Surrogate-model predictions

surrogate r²SCAN+rVV10 run on BaMoO3(111) covered by YSe(100) finished: work of separation = 1.42 J m-2
surrogate r²SCAN+rVV10 run on ScTaO4(110) covered by SiC(110) (F-43m) finished: work of separation = 2.14 J m-2
surrogate r²SCAN+rVV10 run on Mo(110)–VN(001) (rock salt structure) interface (remark: this method has passed no lab check, and failed one on pairs that react) finished: work of separation = 2.87 J m-2
surrogate r²SCAN+rVV10 run on CaIn2P2(0001) covered by ScB2(0001) (remark: this method failed a lab check: work of separation) finished: work of separation = 2.52 J m-2
surrogate r²SCAN+rVV10 run on Fd-3m LaNi2(111) on P-31m SrSb2O6(11-20) (remark: this method failed a lab check: work of separation) finished: work of separation = 3.04 J m-2
surrogate r²SCAN+rVV10 run on Im-3m Mo(110) on Pbcn Rh2S3(001) (remark: this method failed a lab check: work of separation) finished: work of separation = 3.33 J m-2
surrogate r²SCAN+rVV10 run on Ca3AsN(110) covered by SrZnO2(001) finished: work of separation = 1.06 J m-2
surrogate r²SCAN+rVV10 run on HfGe2(010) covered by SrMg(100) finished: work of separation = 2.04 J m-2
surrogate r²SCAN+rVV10 run on orthorhombic perovskite BaTiO3(010) covered by Ga2Se3(010) finished: work of separation = 0.99 J m-2
surrogate r²SCAN+rVV10 run on TiRe(111) covered by HfN(100) finished: work of separation = 3.8 J m-2
surrogate r²SCAN+rVV10 run on VB2(10-11) covered by MgAg(110) finished: work of separation = 2.39 J m-2
surrogate r²SCAN+rVV10 run on hexagonal NbN(10-10) covered by ZrSi2(001) finished: work of separation = 2.39 J m-2
surrogate r²SCAN+rVV10 run on Sb(0001)–Pd2Si(0001) (Fe2P structure) interface (remark: this method has passed no lab check, and failed one on pairs that react) finished: work of separation = 1.26 J m-2
surrogate r²SCAN+rVV10 run on Al(111) covered by HoHg(100) finished: work of separation = 2.39 J m-2
surrogate r²SCAN+rVV10 run on Sb2Te3(0001) covered by Tm(0001) (remark: this method failed a lab check: work of separation) finished: work of separation = 1.91 J m-2
surrogate r²SCAN+rVV10 run on HfB12(110) covered by Cr(100) finished: work of separation = 5.57 J m-2